Surrogate-model predictions

ML-HSE06 gives an O interstitial next to vanadium at an interstitial site in monoclinic HfO2 in P21/c a complex binding energy (isolated defects minus complex) for Fermi level at the host's own trapped hole's level of -1.26 eV.

estimated HSE06 predicts that an As(Si)-P(C) pair in zinc-blende SiC has a complex binding energy (isolated defects minus complex) for As(Si)^+1 + P(C)^+1 + e⁻ → (As(Si)–P(C))^+1 of -0.25 eV.

ML-HSE06 gives an Ag(Zr)-V(Zr) pair in monoclinic ZrO2 in P21/c a complex binding energy (isolated defects minus complex) for Ag(Zr)^-1 + V(Zr)^0 → (Ag(Zr)–V(Zr))^-1 of 1.13 eV.

ML-HSE06 predicts that a Sc(Al)-Cu(i) pair in alpha-Al2O3 in R-3c (remark: shallow levels aren't counted) has an ε(+1/−1) − E_v of 6.77 eV.

surrogate r²SCAN gives the Co–vacancy pair moving on the C sublattice in diamond-cubic C (charge state +2) a migration barrier of 7.99 eV.

ML-HSE06 predicts that a Si(Y)-W(Y) pair in cubic Y2O3 has a complex binding energy (isolated defects minus complex) for Si(Y)^+1 + W(Y)^+3 → (Si(Y)–W(Y))^+4 of 0.43 eV.

ML-HSE06 predicts that a Li(Ge)-V(Ge) pair in α-quartz GeO2 in P3121 has a complex binding energy (isolated defects minus complex) for E_F at midgap of 2.69 eV.

surrogate HSE06 gives a Ba(Ga)-V(Ga) pair in zinc-blende GaAs (remark: shallow levels aren't counted) an E_c − ε(−3/−4) of 0.03 eV.

ML-estimated HSE06 predicts that a V(Si)-K(i) pair in alpha-quartz SiO2 (remark: shallow levels aren't counted) has an ε(−1/−2) − E_v of 4.85 eV.

ML-predicted HSE06 gives a vacancy of S next to interstitial Na in 2H-MoS2 in P63/mmc a complex binding energy (isolated defects minus complex) for V(S)^0 + Na(i)^+1 → (V(S)–Na(i))^+1 of 0.32 eV.